# ML estimates for real and hypothetical materials (not first-principles results)

When the barium titanate/La0.5Bi0.5InO3 interface, strained to BaTiO3 (001) is calculated with an ML model of a dielectric-dependent hybrid+SOC (remark: this method failed a lab check), the valence band lineup (first layer measured from the second layer) is -0.54 eV.

We ran an ML model of a dielectric-dependent hybrid+SOC on SrHf0.5Ti0.5O3/SrSnO3 on GdScO3(001) (remark: this method failed a lab check) and found that its valence band lineup (first layer measured from the second layer) is 0.54 eV.

When PbTiO3/BaSnO3 on AgTaO3(001) is calculated with an ML model of a dielectric-dependent hybrid+SOC (remark: this method failed a lab check), the valence band lineup (first layer measured from the second layer) is 1.74 eV.

When the BiAl0.75Sc0.25O3/LaAl0.25Sc0.75O3 interface, strained to PrScO3 (001) is calculated with an ML model of a dielectric-dependent hybrid+SOC (remark: this method failed a lab check), the valence band lineup (first layer measured from the second layer) is 0.70 eV.